# Neural-network predictions (not first-principles results)

Calculations on Mg4CsSb3 [P63/m, #176] with ML-r2SCAN+rVV10 yield an enthalpy of formation of -0.58 eV atom⁻¹.
Calculations on Ba6SbSe4 [Cmcm, #63] with ML-r2SCAN+rVV10 yield an enthalpy of formation of -1.99 eV atom⁻¹.
With ML-r²SCAN, we obtain for Cu3S [I-42m, #121] an enthalpy of formation of -0.07 eV atom⁻¹.
Calculations on Mg6P3N [Ia-3, #206] with ML-r²SCAN yield an enthalpy of formation of -0.77 eV atom⁻¹.
With ML-r2SCAN+rVV10, we obtain for BaSr2Sn3SbN3 [P-6m2] an enthalpy of formation of -0.66 eV atom⁻¹.
With ML-r²SCAN, we obtain for ScY2Cs3Se3S3 [Cc, #9] an enthalpy of formation of -2.01 eV atom⁻¹.
Calculations on Sn2RhS7 [P-6m2, #187] with ML-r2SCAN+rVV10 yield an enthalpy of formation of -0.28 eV atom⁻¹.
With ML-r²SCAN, we obtain for AlLu3S6 [Ia-3, #206] an enthalpy of formation of -1.99 eV atom⁻¹.
With ML-r²SCAN, we obtain for Zn2FeZr5 [Pbam, #55] an enthalpy of formation of -0.13 eV atom⁻¹.
Calculations on NiRe2O8·4H2O [P-1, #2] with ML-r2SCAN+U+rVV10 yield an enthalpy of formation of -1.33 eV atom⁻¹.
Calculations on V3TaC2As2 [P3m1, #156] with ML-r²SCAN yield an enthalpy of formation of -0.62 eV atom⁻¹.
Calculations on Mg27Te17Se6S4 [Imm2, #44] with ML-r2SCAN+rVV10 yield an enthalpy of formation of -1.19 eV atom⁻¹.